Estimates, from a fitted model

Columns: ML-estimated Debye temperature [K]; ML-estimated shear modulus [gigapascals]; ML-estimated coefficient of thermal conductivity [W m⁻¹ K⁻¹]
Bi2 Pt2 Yb1 is 151 26.2 12
Fe2 S3 Sr1 is 269 22.5 2.1
Sn0.9Au0.1 is 158 14.3 19
Gd1 In7 Ir2 is 206 40.0 17
Im-3m Ti0.98Ru0.02 is 347 35.1 17
Ir1 P1 is 344 95 18
NiS0.9Se1.1 is 338 47.6 4.0
F-43m Co1.62Fe0.38CrGa is 393 70 6.2
In4 S3 (Pnnm) is 227 20.1 1.0
Ba2 O1 Sb2 Zn2 is 220 27.2 1.2
N3 Nb1 S1 Ta1 is 431 94 6.6
Ge1 Pd2 Tm1 (Fm-3m) is 229 32.0 10
P63/mmc Er0.85Sm0.15 is 179 25.6 8
Ge2 Ni3 is 384 63 14
Ni2 Tl1 is 227 38.0 19
SiBi is 169 18.4 11
BiMg2Sb is 178 17.0 4.1
Mn2Sb0.99Ge0.01 is 221 21.2 4.9
Fe1 O1 Zr3 is 359 71 6.6
Mo5 P1 Tl2 is 283 65 11
Ru4 Sb12 Y1 is 271 52 2.3
Zr2Ni0.47Fe0.53 is 235 26.2 6.4
In2 Ru1 Sc1 is 274 47.3 25
P-3m1 Au0.61Pt0.39Te2 is 185 25.1 1.3
Ta0.92Hf0.08 is 251 68 33
Ba1 Bi2 Co2 is 171 22.7 8.0
C1 Pb1 Tb3 is 279 60 14
Zn0.61Au3.39 is 164 26.7 90
Bi5 Li1 Sr2 is 136 14.8 10
Mn3Sb2 is 226 24.6 2.8
Zr0.05Nb0.95 is 265 33.1 30
Au1 Si3 Y1 is 365 50 23